Estimated by a model fitted to DFT

* P6_3/mmc NiSb (10-10)/P6_3/mmc Ru (10-10) stack: ML-estimated r²SCAN+rVV10 work of separation 2.73 J/m²
* Fm-3m VH2 (110)/Fm-3m Ir (111) stack: ML-estimated r²SCAN+rVV10 work of separation 4.3 J/m²
* R-3m NaScO2(0001) on C2/m BaBiO3(001): ML-estimated r²SCAN+rVV10 work of separation 1.43 J/m²
* In (101) on an orthorhombic perovskite-type CaZrO3 (001) substrate: ML-estimated r²SCAN+rVV10 (remark: this method failed a lab check: a work of adhesion's change between two substrates) work of separation 0.67 J/m²
* Amm2 BaTiO3(010) on P-3m1 CaMg2Sb2(0001): ML-estimated r²SCAN+rVV10 work of separation 0.98 J/m²
* Fm-3m HoS (100)/F-43m ZnSe (110) stack: ML-estimated r²SCAN+rVV10 (remark: this method failed a lab check: work of separation) work of separation 0.96 J/m²
* P4/mbm Mo3B2 (100)/Pnma CaH2 (011) stack: ML-estimated r²SCAN+rVV10 (remark: this method failed a lab check: work of separation) work of separation 2.64 J/m²
* C2/m TaTe2(20-1) on C2/c ZnSiO3(110): ML-estimated r²SCAN+rVV10 (remark: this method failed a lab check: work of separation) work of separation 0.35 J/m²
* R-3m Bi2GeTe4 (0001)/R-3m RbLaSe2 (0001) stack: ML-estimated r²SCAN+rVV10 work of separation 0.24 J/m²
* Ca(111) on SiO2(101) (α-cristobalite structure): ML-estimated r²SCAN+rVV10 (remark: this method failed a lab check: a work of adhesion's change between two substrates) work of separation 0.76 J/m²
* P63/mmc Hf(0001) on I4/mmm In(110): ML-estimated r²SCAN+rVV10 work of separation 2.63 J/m²
* I4/mmm MoSi2 (101)/P6_3/mmc Mg (10-11) stack: ML-estimated r²SCAN+rVV10 work of separation 2.19 J/m²
* Fm-3m Al (111)/Pbcn CaB2O4 (001) stack: ML-estimated r²SCAN+rVV10 (remark: this method failed a lab check: work of separation) work of separation 0.56 J/m²
* P6_3/mmc V2AlC (0001)/F-43m AlP (111)A stack: ML-estimated r²SCAN+rVV10 (remark: this method failed a lab check: work of separation) work of separation 3.24 J/m²
* I4/mcm V5Si3 (110)/Im-3m Ta (110) stack: ML-estimated r²SCAN+rVV10 work of separation 4.85 J/m²
* Fm-3m HfN (100)/Pm-3m LaPb3 (110) stack: ML-estimated r²SCAN+rVV10 work of separation 1.33 J/m²
* Ccce AuSn4 (010)/Fm-3m CrN (100) stack: ML-estimated r²SCAN+rVV10 (remark: this method failed a lab check: work of separation) work of separation 0.9 J/m²
* Li(110) on Ti-ended Ti5Si3(10−11) (Mn5Si3 structure): ML-estimated r²SCAN+rVV10 (remark: this method has passed no lab check, and failed one on pairs that react) work of separation 1.88 J/m²
* Fm-3m Pd (111)/I4_1/amd BaCu2O2 (112) stack: ML-estimated r²SCAN+rVV10 (remark: this method failed a lab check: work of separation) work of separation 1.59 J/m²
* La (001) on a Sr-ended orthorhombic perovskite-type SrHfO3 (101) substrate: ML-estimated r²SCAN+rVV10 (remark: this method failed a lab check: a work of adhesion's change between two substrates) work of separation 1.14 J/m²
* C2/m CuAl (001)/I4/mcm SrS2 (001) stack: ML-estimated r²SCAN+rVV10 (remark: this method failed a lab check: work of separation) work of separation 1.97 J/m²
* P6/mmm ThIr5(10-10) on I4/mmm Sr2ZnN2(001): ML-estimated r²SCAN+rVV10 (remark: this method failed a lab check: work of separation) work of separation 1.79 J/m²
* CuPd (110) on a rock salt-type VC (001) substrate: ML-estimated r²SCAN+rVV10 (remark: this method has passed no lab check, and failed one on pairs that react) work of separation 2.68 J/m²
* R-3m RbErO2 (0001)/C2/m ZnV2O6 (10-1) stack: ML-estimated r²SCAN+rVV10 work of separation 0.47 J/m²
* Fm-3m TbAs(100) on Pa-3 PdSb2(100): ML-estimated r²SCAN+rVV10 work of separation 0.86 J/m²
* P6/mmm TaB2 (0001)/R-3m Tl2O (0001) stack: ML-estimated r²SCAN+rVV10 (remark: this method failed a lab check: work of separation) work of separation 1.44 J/m²
* I4/mmm In (110)/I4/mmm Bi2O2Se (103) stack: ML-estimated r²SCAN+rVV10 (remark: this method failed a lab check: work of separation) work of separation 0.65 J/m²
* I4/mmm TiAl3 (001)/Cmcm YGe3 (021) stack: ML-estimated r²SCAN+rVV10 work of separation 2.66 J/m²
* R-3m PdCoO2 (0001)/I4/mcm Co2B (101) stack: ML-estimated r²SCAN+rVV10 work of separation 4.85 J/m²
* Ru(0001) on MgB2(10−11) (aluminium diboride structure): ML-estimated r²SCAN+rVV10 (remark: this method has passed no lab check, and failed one on pairs that react) work of separation 4.01 J/m²
* R-3c Zr3O (0001)/I4/mcm CuAl2 (211) stack: ML-estimated r²SCAN+rVV10 work of separation 3.62 J/m²
* Pm-3m YZn(110) on Fm-3m LaS(100): ML-estimated r²SCAN+rVV10 work of separation 1.2 J/m²